Neural-network predictions for materials that may not exist (not first-principles results).

Q: What does ML-HSE give for a substitutional aluminum impurity at the silicon site in Ag2CdSiTe4 (space group I-42m) (remark: further charges may be stable)?
A: The (−1/0) charge transition level above the VBM is 0.0 eV.

Task: estimate the ML-r2SCAN+rVV10 result for amorphous Nb–C–N–H (21 at.% Nb, 40 at.% C, 15 at.% N and 24 at.% H, density 2.920 g/cm³) (remark: a learned potential made the glass).
Answer: formation energy per atom (E_form) 0.1 eV/atom

Task: estimate the ML-r²SCAN result for Ti2AlZnCu6 (space group P1).
Answer: E_f -0.2 eV/atom

Q: What does ML-r2SCANh give for YScO2(O2) (space group P2/c)?
A: The E_f is -3.2 eV/atom.

Q: What does ML-r²SCAN give for the (100) facet of MgPt2Al5 (space group Immm)?
A: The work function is 4.3 eV.

Task: estimate the ML-r²SCAN result for Ni alloyed with Sc (T = 600 K).
Answer: free energy of solute segregation to grain boundaries -0.9 eV

Task: estimate the ML-r²SCAN result for NiSi3 on top of SiO2 (remark: a learned potential made the glass; this method failed a lab check).
Answer: effective work function (EWF) 4.3 eV

Q: What does ML-r²SCAN give for a neutral carbon vacancy in Hf4C2BiP (space group P-6m2) (C-rich)?
A: The E_f is 3.0 eV.

Task: estimate the ML-r2SCAN+rVV10 result for an isolated Rh impurity in C (space group P63/mmc).
Answer: heat of solution ΔH_sol from the pure element 5.5 eV

Q: What does ML-r²SCAN give for crystalline Mo3Ir on amorphous Al2O3 (remark: a learned potential made the glass)?
A: The work of adhesion W_ad for rigid separation is 2.5 J m⁻².

Q: What does ML-r2SCAN+rVV10 give for InPSe3S (space group P1)?
A: The electron effective mass is 0.8 m_0.

Task: estimate the ML-r2SCAN+rVV10 result for Pbcn W2C(010) on P4/mmm TlAlF4(001) (remark: this method failed a lab check).
Answer: interface separation energy 0.6 J m⁻²